Machine-learning estimates, not calculations

According to ML-HSE06, the 1NN complex of the Zr_B substitutional defect with one Nb atom in place of a host B atom in hexagonal BN has a binding energy when E_F lies at mid-gap of 1.04 eV.
At the ML-HSE06 level, substitutional Si on the O site directly beside Y substituting for Hf in monoclinic HfO2 shows a binding energy (positive if they attract) (Si_O(-1) + Y_Hf(-1) → Si_O–Y_Hf(-2)) of -0.07 eV.
According to estimated HSE06, Fe replacing an Al atom beside Ag at an Al site in α-Al2O3 has a reaction energy gain for Ag_Al(-2) + Fe_Al(-1) → Ag_Al–Fe_Al(-3) of -0.67 eV.
According to ML-HSE06, Ca on Ga's site next to Si on Ga's site in β-Ga2O3 has an association energy for Ca_Ga(-1) + Si_Ga(+1) → Ca_Ga–Si_Ga(0) of 0.56 eV.
According to estimated HSE06, the nearest-neighbour configuration of a single Hf vacancy and Sc occupying one Hf site in HfZrO4 (space group Pc) (an ordered alloy) has a binding energy for all-neutral constituents of 0.74 eV.
At the ML-predicted HSE06 level, W at a site normally held by Ga and the In_Ga substitutional defect on neighbouring sites in hexagonal GaN shows a neutral binding energy of 0.05 eV.
According to estimated HSE06, substitutional copper on the zinc sublattice next to a Mn_Zn substitution in zinc-blende ZnTe has a binding energy (positive if they attract) (Cu_Zn(0) + Mn_Zn(0) → Cu_Zn–Mn_Zn(0)) of 0.27 eV.
According to ML-estimated HSE06, an extra, interstitial Cu atom next to a Na atom at an interstitial site in α-quartz SiO2 has a binding energy, neutral complex from neutral partners of 3.96 eV.
According to ML-estimated HSE06, Ge on Si's site next to interstitial Li in beta-Si3N4 (space group P63/m) has a binding energy of the -1 complex of 1.98 eV.
At the ML-HSE06 level, the nearest-neighbour pair of Sb on the Al sublattice and a single La atom replacing Al in wurtzite AlN shows a binding energy (positive if they attract) (between neutral defects) of 0.29 eV.
At the estimated HSE06 level, the Bi_C-O_C complex in 3C-SiC (space group F-43m) shows a binding energy with the Fermi level at the valence band's top of -0.65 eV.
At the ML-estimated HSE06 level, Pt on Si's site next to interstitial Cr in c-Si shows a binding energy (attraction positive) for Pt_Si(-1) + Cr_i(+1) → Pt_Si–Cr_i(0) of 1.33 eV.
According to estimated HSE06, the 1NN complex of the S-on-P substitution with the Cl interstitial in zinc-blende InP has a binding energy with the Fermi level at the conduction band's bottom of 0.53 eV.
At the ML-HSE06 level, the nearest-neighbour configuration of Ti at a site normally held by Ge and a single Ca atom replacing Ge in rutile GeO2 shows an association energy for Ca_Ge(+1) + Ti_Ge(0) → Ca_Ge–Ti_Ge(+1) of 0.31 eV.
At the surrogate HSE06 level, the nearest-neighbour configuration of the P-on-Zr substitution and the Ga_Zr substitutional defect in monoclinic ZrO2 (space group P21/c) shows an association energy for Ga_Zr(-1) + P_Zr(-1) → Ga_Zr–P_Zr(-2) of 0.26 eV.
At the ML-estimated HSE06 level, Be on In's site next to Ti on In's site in bixbyite In2O3 shows a binding energy with the Fermi level at the conduction band's bottom of 0.48 eV.
At the surrogate HSE06 level, Ba on Cu's site next to La on Cu's site in cuprite Cu2O shows a binding energy of the pair in charge state +2 of -0.24 eV.
According to estimated HSE06, the Ta_Ce-H_i pair in ceria (CeO2) has a binding energy (positive if they attract) (between neutral defects) of 0.65 eV.
According to ML-HSE06, a complex of a Li_Ga substitution and an extra, interstitial fluorine atom in zinc-blende GaP has a binding energy in the neutral charge state of 1.93 eV.
At the ML-HSE06 level, As on Ga's site next to interstitial Li in zinc-blende GaAs shows a binding energy (attraction positive) for As_Ga(+1) + Li_i(+1) → As_Ga–Li_i(+2) of -0.3 eV.
At the estimated HSE06 level, Y at a site normally held by Mg adjacent to Y substituting for Mg in MgO (space group Fm-3m) shows a binding energy of the +2 complex of -0.5 eV.
At the ML-predicted HSE06 level, the B_In-V_In pair in crystalline InGaZnO4, with Ga and Zn ordered in rows shows a binding energy at E_F = the valence band's top of 1.08 eV.
At the ML-predicted HSE06 level, the first-neighbour pair formed by C occupying one Zn site and the Mo-on-Zn substitution in wurtzite ZnO (space group P63mc) shows a binding energy of the complex formed via C_Zn(+2) + Mo_Zn(+1) → C_Zn–Mo_Zn(+3) of -0.3 eV.
According to ML-predicted HSE06, silicon on the germanium site paired with the silicon vacancy in zinc-blende SiGe (an ordered alloy) has a defect-pair binding energy for Si_Ge(0) + v_Si(+1) → Si_Ge–v_Si(+1) of 0.65 eV.